These calculated values have been blurred a little, so none is exact

| Compound | Symmetry | Case | Theory | Remark | Result |
|---|---|---|---|---|---|
| ordered Hf0.5Zr0.5O2 | No. 7 | strontium–strontium defect pair (Sr_{Hf}–Sr_{Hf}), an ordered alloy | approximate HSE06 hybrid DFT | Sr_Hf–Sr_Hf(-4) can rearrange into a lower defect | transition level above valence band (-2/-4) 1.73 eV |
| 4H-CSi | No. 186 | carbon divacancy (V_{C}–V_{C}) | approximate HSE06 hybrid DFT | - | binding energy (positive if they attract) (v_C(+1) + v_C(+1) → v_C–v_C(+2)) 1 eV |
| AsGa | - | hydrogen–zinc defect pair (H_{i}–Zn_{Ga}) | approximate HSE06 hybrid DFT | at or just beyond a band edge in HSE06 | transition level above valence band (0/-2) 1.2 eV |
| baddeleyite-type HfO2 | - | lanthanum–lanthanum defect pair (La_{Hf}–La_{Hf}) | approximate HSE06 hybrid DFT | the host may rearrange around La_Hf–La_Hf(0) | binding energy (positive if they attract) (La_Hf(0) + La_Hf(0) → La_Hf–La_Hf(0)) 0.9 eV |
| bulk 2H-MoS2 | - | fluorine hopping between interstitial positions, q = -1 | approximate r2SCAN meta-GGA | r2SCAN's barrier changed by -0.11 eV from the smaller supercell to the larger, so it may not be converged in the cell's size | migration barrier (within the (0 0 1) plane) 0.73 eV |
| Ge | - | oxygen–boron defect pair (O_{i}–B_{Ge}) | approximate HSE06 hybrid DFT | - | binding energy (positive if they attract) (between neutral defects) 0.93 eV |
| α-quartz SiO2 | P3221 | S on O's site next to Sn on Si's site | approximate HSE06 hybrid DFT | - | binding energy (positive if they attract) (S_O(0) + Sn_Si(0) → S_O–Sn_Si(0)) 1.09 eV |
| m-O2Zr | - | strontium–chlorine defect pair (Sr_{Zr}–Cl_{O}) | approximate HSE06 hybrid DFT | Cl_O–Sr_Zr(+1) has rearranged away from the named sites; the host may rearrange around Cl_O–Sr_Zr(+1) | transition level above valence band (+1/-1) 1.43 eV |
| wurtzite GaN | P63mc | Cd on Ga's site next to Cd on Ga's site | approximate HSE06 hybrid DFT | - | binding energy (positive if they attract) (Cd_Ga(0) + Cd_Ga(0) → Cd_Ga–Cd_Ga(0)) 0.37 eV |
| C | Fd-3m | K migration by the interstitial mechanism, diamond-cubic, charge +1 | approximate r2SCAN meta-GGA | - | migration barrier (in all three dimensions) 2.96 eV |
| GaInO4Zn | No. 10 | silicon–nitrogen defect pair (Si_{Ga}–N_{O}), an ordered alloy | approximate HSE06 hybrid DFT | - | transition level below conduction band (+2/+1) 2.49 eV |
| Al2O3 | C2/m | F migration by the interstitial mechanism, θ-phase, charge -1 | approximate r2SCAN meta-GGA | - | migration barrier (along [0 1 0]) 0.93 eV |
| Si | - | carbon–antimony defect pair (C_{i}–Sb_{Si}) | approximate HSE06 hybrid DFT | - | transition level above valence band (+2/+1) -0.23 eV |
| hexagonal BN | - | nitrogen-site oxygen (O_{N}) | approximate HSE06 hybrid DFT | - | transition level above valence band (+1/0) 4.76 eV |
| zinc-blende AsB | - | carbon–carbon defect pair (C_{As}–C_{As}) | approximate HSE06 hybrid DFT | - | binding energy (positive if they attract) (Fermi level at mid-gap) -0.59 eV |
| β-Si3N4 | P63/m | C on Si's site next to P on Si's site | approximate HSE06 hybrid DFT | - | transition level above valence band (-1/-3) 4.5 eV |
| monoclinic Ga2O3 | - | zirconium–lithium defect pair (Zr_{Ga}–Li_{Ga}) | approximate HSE06 hybrid DFT | - | binding energy (positive if they attract) (between neutral defects) 3.87 eV |
| bixbyite In2O3 | Ia-3 | F on O's site next to N on O's site | approximate HSE06 hybrid DFT | - | binding energy (positive if they attract) (between neutral defects) 1.42 eV |
| MgO | - | sodium–lithium defect pair (Na_{Mg}–Li_{Mg}) | approximate HSE06 hybrid DFT | - | binding energy (positive if they attract) (Fermi level at the valence band's top) 1.03 eV |
| rutile O2Sn | No. 136 | oxygen-site carbon (C_{O}) | approximate HSE06 hybrid DFT | C_O(+6) may not be converged; C_O(+4) may not be converged; the host may rearrange around C_O(+4); the host may rearrange around C_O(+6) | transition level above valence band (+6/+4) 0.89 eV |
| hafnon (HfO4Si) | - | fluorine–fluorine defect pair (F_{O}–F_{O}) | approximate HSE06 hybrid DFT | F_O–F_O(0) has rearranged away from the named sites; the host may rearrange around F_O–F_O(0) | transition level above valence band (+2/0) 5.05 eV |
| A-type La2O3 | - | vacancy–nitrogen defect pair (V_{La}–N_{O}) | approximate HSE06 hybrid DFT | - | transition level above valence band (+2/+1) 2.73 eV |
| AlN | - | tantalum hopping between interstitial positions, q = +2, unpaired electrons: 1 | approximate r2SCAN meta-GGA | - | migration barrier (within the (0 0 1) plane) 1.73 eV |
| rhombohedral FOY | - | palladium hopping between interstitial positions, q = 0 | approximate HSE06 hybrid DFT | - | migration barrier (within the (0 0 1) plane) 1.58 eV |
| InP | - | oxygen–beryllium defect pair (O_{P}–Be_{In}) | approximate HSE06 hybrid DFT | - | transition level above valence band (+2/0) 0.83 eV |
| Y3Al5O12 | Ia-3d | Ge migration by the interstitial mechanism, garnet, charge +4 | approximate HSE06 hybrid DFT | r2SCAN's barrier changed by -0.59 eV from the smaller supercell to the larger, so it may not be converged in the cell's size; In r2SCAN a form with the displaced host atom further from the guest, or the host further rearranged, lies up to 0.6 eV below the lowest compact form | migration barrier (in all three dimensions) 1.55 eV |
| rutile GeO2 | P42/mnm | F on O's site next to a vacancy of Ge | approximate HSE06 hybrid DFT | F_O–v_Ge(+2) can rearrange into a lower defect; the host may rearrange around F_O–v_Ge(+2); a lower state of F_O–v_Ge(+2) may be missing; F_O–v_Ge(+1) can rearrange into a lower defect; the host may rearrange around F_O–v_Ge(+1); F_O–v_Ge can rearrange into a lower defect | transition level above valence band (+2/+1) 0.16 eV |